Cu6GaFe (Pmm2, No. 25)
functional: ML-DFT-r2SCAN
maximum plasma energy ħω_p: 5.34 eV